Estimates, from a fitted model

# ML-estimated linear thermal expansivity [10⁻⁶/K]; ML-estimated thermal conductivity [W/(m K)]; ML-estimated shear modulus G [GPa]
HoS12: 22.0 1.42 8.0
Lu0.8Ho0.2: 9.9 12.0 27.6
InNi2C: 12.3 25.4 57
C2Ge0.49Si0.51Ti3: 9.3 31.1 134
P-1 Co6PbS22C22: 17.3 3.29 8.8
Bi4Ga8Er2S3O27: 7.4 1.28 34.0
Ba3Pr6Sb4Pd5O27: 8.9 2.31 66
Ru3C: 6.8 20.4 127
Fm-3m CrPdNiMn: 13.6 25.6 64
NaRbSeO4: 32.3 1.35 16.2
Ru0.7Pt0.3O2: 5.6 36.8 95
InTmO3: 8.0 9.9 66
Sr3N2: 15.6 2.41 27.1
P0.18C0.82: 7.8 84 84
Ag3Na(MoO4)2: 18.0 0.88 16.5
P4/nmm CeTeP: 14.3 1.63 33.8
VEuSe4: 14.2 1.21 16.2
Cu4LiP3O12: 9.8 2.80 40.3
ReC2F8: 26.6 1.50 6.0
CaMnSi2O1.8S4.2: 9.1 1.90 24.4
Mo2Sb0.93Bi0.07: 9.2 10.1 63